Output of a DFT surrogate for possibly hypothetical materials (not first-principles results)

ML-r²SCAN predicts that RuNi₅Ga₈Sc₈ (space group No. 111) has a permittivity at 633 nm (ε2) of 20.
ML-r²SCAN gives Au₆CoV (space group No. 123) a highest plasma frequency of 3.6 eV.
ML-r²SCAN gives Ir₃In₂S₆ (space group No. 189) a volume of 19 Å³ per atom.
ML-r2SCAN+rVV10 shifted to the HSE06 gap gives BaB2S4 (space group Cc) a refractive index at long wavelengths of 2.2.
ML-r2SCAN with HSE06 band edges gives the Si self-interstitial in MgSiO₃ (space group No. 148) (Δμ at the growth limit of lowest defect ΔHf) (remark: further charges may be stable) a formation energy with Fermi level at valence band top (charge -1) of 12.9 eV.
ML-r2SCAN+rVV10 and r2SCAN gives InH₃ (space group No. 198) a hole polaron mass of 1.8 m_e.
ML-r²SCAN predicts that UCeCS₂N₂ (space group No. 148) has an interband ε2 (2 eV) of 2.3.
ML-r²SCAN predicts that a (100) slab of SrSO₄ (space group No. 62) has a tensile surface stress averaged over directions of 0.2 N/m.
ML-r²SCAN gives Al₂PdHo (space group No. 71) an interband ε2 (1.25 eV) of 29.
ML-r²SCAN predicts that Ti₃Y₄O₁₂ (space group No. 2) has a mean longitudinal polar phonon of 74 meV.
ML-r²SCAN predicts that Hf₂SrO₅ (space group No. 38) has a mean longitudinal polar phonon of 65 meV.
ML-r2SCAN+rVV10 predicts that CdZnSe2 (space group P3m1) has an elastic constant (C33) of 103 GPa.
ML-r2SCAN+rVV10 gives a Zn(0001)/TaSi₂(0001) stack (remark: this method failed a lab check) a work of adhesion (at most twice the metal's surface energy) of 1.1 J/m².
ML-r2SCAN+rVV10 with HSE06 band edges gives rhombohedral double perovskite Ba₂BiSbO₆(0001) with a rhombohedral La₂GeI₂(0001) overlayer a conduction offset (film less substrate) of -2.3 eV.
ML-r2SCAN+U predicts that Ni₃FeLiNa₆O₈ (space group No. 7) has a hole mass (along c) of 7 m_e.
ML-r2SCAN+rVV10 gives Ca2Cd2P2Se (space group R-3m) (at 300 K) a tunnelling percent of conductivity of 4.
ML-r²SCAN gives NdTl3 (space group Pm-3m) a unscreened plasma energy of free electrons of 6.1 eV.
ML-r2SCAN+U shifted to the HSE06 gap predicts that GeWF6 (space group R-3) has a refractive index at 589 nm of 1.8.
ML-r2SCAN+rVV10 gives orthorhombic PbBi₂S₄(001)/tetragonal CuInSe₂(110) an interface dipole of -0.4 eV.
ML-r2SCAN+rVV10 predicts that Pt₆VMn₂Se₉ (space group No. 12) has a vibrational free energy (50 K) of 28 meV/atom.
ML-r²SCAN predicts that Li3InSi4SnO12 (space group Cmm2) has a vibrational free energy (600 K) of -13 meV/atom.
ML-r2SCAN+rVV10 predicts that amorphous Co50B34Al16 oxide (remark: a learned potential made the glass) has a mean coordination of the cations of 4.1.
ML-r2SCAN+rVV10 predicts that Im-3m Nb(110) on Pnna BiNbO4(010) has an interface dipole of 2.0 eV.
ML-r²SCAN predicts that PdKCsF₆ (space group No. 19) has an elastic constant (C33) of 40 GPa.
ML-r²SCAN predicts that AgCu4(AsO4)3 (space group C2/c) has a mean phonon frequency of 364 cm-1.
ML-r²SCAN gives LaZnGe5RuPt (space group Imm2) an absorption of a small sphere in water (700 to 1350 nm) of 4.5 μm²/μm³.
ML-r2SCAN+U gives MoCu₃O₆ (space group No. 65) a vibrational free energy (600 K) of -59 meV/atom.
ML-r2SCAN shifted to the HSE06 gap gives Ga₅Na₉Cs₆Se₂₅ (space group No. 14) an onset of direct absorption at 10 per μm of 2.9 eV.
ML-r²SCAN gives Ta2Nb5V (space group I4/mmm) an interband ε2 (5 eV) of 18.
ML-r2SCAN+U predicts that a (111) slab of BiF₃ (space group No. 221) has a tensile surface stress averaged over directions of 0.6 N/m.
ML-r²SCAN predicts that NNiRhGa (space group No. 216) has a reflectance (633 nm) of 47 %.
ML-r²SCAN predicts that Ta4Nb3Co6 (space group R-3m) has a lead of parallel spins over the best other order of -18 meV per magnetic atom.